A fitted model's guesses.

Compound, Space group, System, Functional, Remark, Result
Ga impurity in Au at T = 850 K, -, -, ML-r²SCAN, -, free energy of segregation to grain boundaries -0.29 eV
Rh(001) on SiC(110) (zinc blende structure), -, -, ML-r2SCAN+rVV10 with HSE06 band edges, -, electron barrier 0.93 eV
Bi4Cu2Ba2O11, P21, -, ML-r2SCAN+U, -, shear modulus 34.4 GPa
Al10Mg3Ge3P16, P-43n, -, ML-r²SCAN, -, formation energy -0.60 eV per atom
CdSe, F-43m, point defect In_Cd, ML-r2SCAN+rVV10 with HSE06 band edges, further charges may be stable, transition level above valence band (+1/0) 1.49 eV
a-Hf0.65Al0.18Ti0.17Ox, -, -, ML-r²SCAN, a learned potential made the glass, static dielectric constant 18.7
Sr3Se2O9, C2/c, -, ML-HSE, without LO-TO splitting, highest zone-center phonon frequency 850 cm⁻¹
LaCeYMnIn10, P4/mmm, -, ML-r²SCAN, -, bulk modulus 58 GPa
Y7Pd16TaO32, P2, -, ML-r2SCAN+U, -, predicted band gap 0.00 eV
Ru3Ta/SiO2, -, -, ML-r²SCAN, a learned potential made the glass; this method failed a lab check, effective work function 4.23 eV
TaRh3–α-Ga2O3(11-20) interface, -, -, ML-r²SCAN, -, interface energy 0.99 J/m²
Ni8Ga3V3Mn(0001) surface, R3m, -, ML-r²SCAN, -, surface energy 1.71 J/m²
AgNiTh, P-62m, -, ML-r²SCAN, -, plasma frequency 3.35 eV
amorphous zirconium silicon lanthanum oxynitride (Zr0.46Si0.35La0.19O0.553N0.902), -, -, ML-r2SCAN+rVV10, a learned potential made the glass, density 5.02 g/cm³
"SrZrxTi1−xO3 (x = 0.25)/BaxSr1−xTiO3 (x = 0.5) heterostructure, pseudomorphic on GdScO3(001)", -, -, an ML model of a dielectric-dependent hybrid+SOC, this method failed a lab check, hole barrier from the first layer into the second -0.31 eV
Bi2Sc3ThHf2Sb3, P3, -, ML-HSE, -, predicted band gap 0.00 eV